| formula | symmetry | case | method | remark | result |
|---|---|---|---|---|---|
| Ga24TiSi5O48 | P1, #1 | - | ML-HSE06 | - | predicted band gap 4.69 eV |
| amorphous SiO2/HfO2 interface modified by a layer of scandium oxide | - | - | ML-r2SCAN | a learned potential made the glass; this method failed a lab check; the HfO2 is largely crystalline | shift in threshold voltage -0.118 V |
| VH2/Si (111) stack | - | - | ML-r2SCAN with HSE06 band edges | this method failed a lab check | n-type Schottky barrier 0.37 eV |
| Ag3OI | R3 | - | ML-r2SCAN | without LO-TO splitting | ω_max(Γ) 387 cm^-1 |
| ordered ZnSe0.2S0.8 | I-4m2, #119 | Li-on-Zn substitution | ML-HSE06 | further charges may be stable | (1−/0) charge transition level above the VBM 0.15 eV |
| Cu2MoSe4 | I-42m | - | ML-r2SCAN | without LO-TO splitting | ω_max(Γ) 336 cm^-1 |
| GaVO4 | P21/c, #14 | - | ML-r2SCAN | - | εs 9.2 |
| NbWMo metallic glass (atomic ratio Nb:W:Mo = 53:31:16) | - | - | ML-r2SCAN | a learned potential made the glass; the modulus is about 15% above a fully relaxed glass's | Young's modulus (Y) 142 GPa |